Machine-learning estimates, not calculations

| Compound | Symmetry | System | Functional | Remark | Result |
|---|---|---|---|---|---|
| wurtzite AlN | P63mc | nearest-neighbour configuration of substitutional Sn on the Al site and the C interstitial | ML-predicted HSE06 | shallow levels aren't counted | ε(-1/-3) above the valence band maximum 5.28 eV |
| rutile GeO2 | P42/mnm | first-neighbour pair formed by a single La atom replacing Ge and Si substituting for Ge | surrogate HSE06 | shallow levels aren't counted | ε(+2/+1) above the valence band maximum 0.04 eV |
| zinc-blende ZnSe | F-43m | Na-on-Zn substitution next to the Na_Zn substitutional defect | ML-HSE06 | shallow levels aren't counted | location of ε(-1/-2) above the valence band edge 0.35 eV |
| β-Ga2O3 | C2/m | first-neighbour pair formed by substitutional Mo on the Ga site and In substituting for Ga | ML-HSE06 | shallow levels aren't counted | ε(+1/0) above the valence band maximum 3.14 eV |